ML estimates for materials that may not exist (not first-principles results):

ML-r²SCAN gives triclinic KZn3CuS2O11 (space group P-1) a formation enthalpy of -1.56 eV/atom. ML-r²SCAN+rVV10 predicts that the CaZn2P2(0001) (P-3m1)/Ca4P2O(110) (I4/mmm) interface (remark: this method failed a lab check) has an ideal work of separation of 0.97 J m⁻².